Output of a DFT surrogate for known or invented materials (not simulated directly):

Mg-Fe-Sn compound MgFeSn (P4/nmm) / ML-r2SCAN meta-GGA / interband ε_2 at 0.75 eV: 22.3
MoH15C8N6O4F (C2) / ML-r2SCAN+rVV10 shifted to the HSE06 gap / refractive-index anisotropy at 589 nm: 0.185
In-Cu-Sn-Au compound In5Cu4SnAu2 (Fm-3m) / ML-r2SCAN meta-GGA / crystal binding energy relative to isolated atoms: 3.22 eV atom⁻¹
RaCaF4 (radium calcium fluoride) (P1), at 300 K / ML-r2SCAN meta-GGA / κ_L along c: 1.31 W/(m·K)
LaCr2Si2 (lanthanum chromium silicide) (I4/mmm) / ML-r2SCAN meta-GGA / 12 component of the elastic stiffness tensor in Voigt notation: 49 GPa
Ti-Pd-Mg compound TiPdMg2 (P4/mmm) / ML-r2SCAN meta-GGA / crystal binding energy relative to isolated atoms: 3.43 eV atom⁻¹
cubic Au(111) on a tetragonal NiF2(101) substrate / ML-r2SCAN+rVV10 / interfacial dipole: -0.24 eV
BaSrZr8(PO4)12 (P-1) / ML-r2SCAN shifted to the HSE06 gap / long-wavelength limit of the optical refractive index n_∞: 1.66
Hg3Au7 (Cmmm) / ML-r2SCAN meta-GGA / formation energy with SOC: 0.03 eV atom⁻¹
V-Cr-Ir compound V3CrIr4 (Cmmm) / ML-r2SCAN meta-GGA / average interband dielectric loss factor ε″ over the 800–2500 nm band: 46.5
Ir3ON (R-3) / ML-r2SCAN meta-GGA / resistivity × MFP along the best axis: 10.0 ×10⁻¹⁶ Ω m²
ZnScHf2N4 (zinc scandium hafnium nitride) (Imma) / ML-r2SCAN meta-GGA / 12 component of the elastic stiffness tensor in Voigt notation: 118 GPa